1. Ti<sub>2</sub>MoGa in P4/mmm, tetragonal: ML-DFT-r2SCAN estimated energy band gap 0.00 eV
2. Y<sub>2</sub>Rh<sub>5</sub>GeB<sub>2</sub> in P4/mbm, tetragonal, (110) surface plane: ML-RPBE RPBE adsorption energy of N -0.50 eV
3. Ca5SrMg2Ge4O16 in C2, (001) surface: ML-DFT-r2SCAN IP 5.22 eV
4. Al (001)/Ca-ended CaTiO<sub>3</sub> (010) interface: ML-r2SCAN+rVV10 with HSE06 band edges Schottky barrier to the conduction band 0.22 eV
5. La<sub>8</sub>Tl<sub>3</sub>Pd in Cm, monoclinic: ML-DFT-r2SCAN estimated energy band gap 0.00 eV
6. BeCdGe<sub>2</sub>P<sub>4</sub> in I-4, tetragonal, Be/Cd site exchange, charge: 0: ML-DFT-r2SCAN formation energy of a pair of neighbouring anti-site defects -0.02 eV
7. ErS on Ge(001): ML-r2SCAN with HSE06 band edges (remark: this method failed a lab check; 4f levels left out) Schottky barrier to the conduction band 0.64 eV
8. P63/mmc K3As(10-10) on I4/mmm KrF2(101): ML-r2SCAN+rVV10 with HSE06 band edges valence-band offset (K<sub>3</sub>As minus KrF<sub>2</sub>) 3.18 eV
9. Cs<sub>2</sub>GeBr<sub>4</sub> in P2<sub>1</sub>/m, monoclinic: ML-DFT-HSE06 estimated energy band gap 4.12 eV
10. C<sub>2</sub>H<sub>8</sub>Cl<sub>2</sub>MgN<sub>4</sub>O<sub>2</sub> in Iba2, orthorhombic: ML-r2SCAN+rVV10 (remark: without LO-TO splitting) highest-frequency Γ mode without LO–TO splitting 3775 cm^-1
11. Al<sub>2</sub>Cd<sub>9</sub>B<sub>4</sub>O<sub>18</sub> in Pnnm, orthorhombic: ML-DFT-r2SCAN CBM effective mass 0.36 mₑ
12. KCu<sub>4</sub>AsS<sub>4</sub> in P2<sub>1</sub>, monoclinic, Co dopant on an As site (CoAs): ML-DFT-HSE06 (remark: further charges may be stable) ε(0/-) − E<sub>v</sub> 0.66 eV